These calculated values have been blurred a little, so none is exact

At the approximate HSE06 level, N on O's site next to O on N's site in Si2N2O [Cmc21] shows a thermodynamic charge transition level (+1/0) from the valence band of 0.96 eV.
According to approximate HSE06, a Nb_Zr substitution next to Sr substituting for Zr in monoclinic ZrO2 [P21/c] has a binding energy of the complex formed via Nb_Zr(-1) + Sr_Zr(-2) → Nb_Zr–Sr_Zr(-3) of -0.04 eV.
At the approximate HSE06 level, N on O's site next to Nb on Hf's site in monoclinic HfO2 shows an energy released by the reaction N_O(+2) + Nb_Hf(+1) → N_O–Nb_Hf(+3) of -0.78 eV.
At the approximate r2SCAN level, S(i) in charge state +2 in cubic BN (unpaired electrons: 2) (remark: If the spin changes on the way, to 0 unpaired electrons, the barrier in r2SCAN could be as low as 4.10 eV; If the spin changes on the way, to 0 unpaired electrons, the barrier in HSE06 could be as low as 4.08 eV) shows a migration energy (in all three dimensions) of 4.81 eV.